Machine-learning estimates, not calculations

ML-r2SCAN+rVV10 gives a cubic KF(100)/orthorhombic Ta3N5(110) stack a W_sep of 0.64 J m-2.